ML estimates for possibly hypothetical materials.

Gd2H2I3Cl in C2/m | ML-r²SCAN+rVV10 | predicted band gap: 2.49 eV
SrZnHf2N4 in Cmcm | ML-DFT (r2SCAN) | formation energy: -1.41 eV per atom
SiAsS glass (atomic ratio Si:As:S = 28:8:64) | ML-r²SCAN+rVV10 (remark: a learned potential made the glass) | Young's modulus: 12.4 GPa
LiGaSe2(1 1 0) slab in I-42d | ML-DFT (r2SCAN) | ionization energy: 6.26 eV
Ni4In(0 1 0) slab in Cmcm | ML-RPBE | adsorption energy of H by RPBE: -0.29 eV
Ti8CoGa2 in C2/m | ML-DFT (r2SCAN) | formation energy: -0.25 eV per atom
Rb2Se in Fm-3m | ML-DFT (r2SCAN) | electron effective mass: 0.33 electron masses
amorphous N26Zr51H23 at 2.581 g/cm³ | ML-r²SCAN+rVV10 (remark: a learned potential made the glass) | Young's modulus: 168 GPa
PbNiF6 in R-3 | ML-r²SCAN+U and HSE06 | static dielectric constant: 5.89
RbAgO in I4/mmm, missing Rb atom, defect formation energy minimized over growth conditions | ML-r²SCAN+rVV10 with HSE06 band edges (remark: further charges may be stable) | formation energy with Fermi level in mid gap: 1.35 eV
Sc5Au4In in P4/mmm | ML-DFT (r2SCAN) | shear modulus: 39.0 GPa
Bi2Rh2Sn in C2/c | ML-DFT (r2SCAN) | shear modulus: 32.2 GPa
K2MnCu9S6 in C2/m | ML-DFT (r2SCAN) | mean linear thermal expansion at 300 K: 22.0 ppm/K
Y22.2Si14.8O63 glass | an ML model of a learned potential | density: 4.19 g/cm³
Y10HfAl5Pd4 in P2_1/m | ML-DFT (r2SCAN) | shear modulus: 31.7 GPa
BaCo2Se4 in I422 | ML-hybrid DFT (HSE06) | predicted band gap: 1.41 eV
TeSiF6·4H2O in P2_1/c | ML-r²SCAN+U+rVV10 and HSE06 | electronic permittivity: 2.27
MgNiSe2 in I-42d, Se antisite on the Mg site | ML-r²SCAN with HSE06 band edges (remark: further charges may be stable) | transition level above valence band (0/-1): 1.52 eV
Cs2Al2O3F2 in P2_1/m | ML-DFT (r2SCAN) (remark: without LO-TO splitting) | highest zone-center phonon: 923 cm⁻¹
GaTlSb2 in I4, migration of the Tl vacancy, ion charge: 3, path: the easiest | ML-r²SCAN+rVV10 on a learned potential's paths | migration barrier: 0.83 eV
C7Cs3CdFO4 in P2_1/c | ML-r²SCAN+rVV10 | electron effective mass: 2.27 electron masses
ε-Ni3N(0001)/rhombohedral PdCoO2(0001) interface | ML-r²SCAN+rVV10 (remark: this method failed a lab check) | work of separation: 5.00 J/m²
InAlAs (In content 6.25%)/InGaSb (In content 25%) on a (001) InP substrate | ML-HSE06+SOC (remark: this method failed a lab check) | electron barrier from the first layer into the second: 0.09 eV
SbTi3N2 in P6_3/mmc | ML-DFT (r2SCAN) | formation energy: -1.35 eV per atom